Estimates from a network trained on simulations for known or invented materials (not calculations):

ML-hybrid DFT (HSE06) run on Y4Al2O9 (yttrium aluminum oxide) in P2_1/c, substitutional Zr impurity at the Y site (remark: further charges may be stable) finished: (−/0) acceptor level above the valence band = 5.6 eV